Values estimated by a neural network for materials that may not exist (not calculations)

When tetragonal ZnBaSeF2 in P4mm, tetragonal is calculated with ML-r2SCAN+rVV10, the electron effective mass for density of states calculations is 0.34 m_0.
We ran ML-r2SCAN+U on monoclinic PtMnLi4O6 in C2, monoclinic and found that its electron effective mass for density of states calculations is 5.2 m_0.
We ran ML-r2SCAN+rVV10 on monoclinic HgLi6BSe5 in Cc, monoclinic and found that its electron effective mass for density of states calculations is 1.12 m_0.
We ran ML-r2SCAN+rVV10 on C10H8N2O2S2Sn in P-1 and found that its electron effective mass for density of states calculations is 5.7 m_0.
When monoclinic YSiO2N in C2/c, monoclinic is calculated with ML-r²SCAN, the electron effective mass for density of states calculations is 0.88 m_0.
When monoclinic La3InTe6 in P21/m, monoclinic is calculated with ML-r2SCAN+rVV10, the electron effective mass for density of states calculations is 0.90 m_0.
When monoclinic C4H10Cu2Br2N2 in C2/c, monoclinic is calculated with ML-r2SCAN+rVV10, the electron effective mass for density of states calculations is 1.07 m_0.
When cubic LaBa3P3 in P213, cubic is calculated with ML-r2SCAN+rVV10, the electron effective mass for density of states calculations is 1.90 m_0.
When monoclinic InK3Rb2I6 in C2/m, monoclinic is calculated with ML-r2SCAN+rVV10, the electron effective mass for density of states calculations is 1.24 m_0.
We ran ML-r²SCAN on Sr4Sn11WO16 in P1 and found that its electron effective mass for density of states calculations is 1.23 m_0.
We ran ML-r2SCAN+rVV10 on tetragonal Rb5Bi2Te11Au in P42212, tetragonal and found that its electron effective mass for density of states calculations is 0.96 m_0.
We ran ML-r2SCAN+U on Ca2La2NbMo5O17 in P-1 and found that its electron effective mass for density of states calculations is 3.5 m_0.